Surrogate-model predictions

At the ML-predicted r2SCAN+rVV10 level, copper (111) on a S-terminated Ti2SC (0001) (211 MAX type) substrate (remark: this method has passed no lab check, and failed one on pairs that react) shows an ideal work of separation of 1.82 J/m2. According to ML-predicted r2SCAN+rVV10, I4/mmm NbGa3(101) on P-6m2 ZrTe(10-10) has an ideal work of separation of 1.02 J/m2. At the ML-predicted r2SCAN+rVV10 level, I4/mcm CuAl2(110) on Pa-3 PdAs2(111) shows an ideal work of separation of 2.54 J/m2. According to ML-predicted r2SCAN+rVV10, Pm-3m ZrIr3(100) on Fd-3m Si(100) (remark: this method failed a lab check: work of separation) has an ideal work of separation of 5.86 J/m2. According to ML-predicted r2SCAN+rVV10, P63mc MoN(10-10) on Pm-3m ScPd3(100) has an ideal work of separation of 3.59 J/m2. According to ML-predicted r2SCAN+rVV10, CoAl(110) on HfGeO4(001) (scheelite structure) (remark: this method failed a lab check: a work of adhesion's change between two substrates) has an ideal work of separation of 1.56 J/m2. According to ML-predicted r2SCAN+rVV10, I4/mcm Cr5B3(112) on P-3m1 Er2O2Se(0001) (remark: this method failed a lab check: work of separation) has an ideal work of separation of 2.41 J/m2. According to ML-predicted r2SCAN+rVV10, Pm-3m CoAl(100) on Pnma IrGe(001) has an ideal work of separation of 4.38 J/m2. According to ML-predicted r2SCAN+rVV10, iridium monosilicide (011) grown on Nb5Te4 (110) has an ideal work of separation of 1.39 J/m2. According to ML-predicted r2SCAN+rVV10, ZrRu (111) grown on magnesium oxide (100) (remark: this method failed a lab check: work of separation) has an ideal work of separation of 1.08 J/m2. According to ML-predicted r2SCAN+rVV10, pentatungsten trisilicide (100) grown on YNi2 (100) has an ideal work of separation of 3.3 J/m2. According to ML-predicted r2SCAN+rVV10, hafnium digermanide (010) grown on ScNiSb (100) (remark: this method failed a lab check: work of separation) has an ideal work of separation of 2.44 J/m2.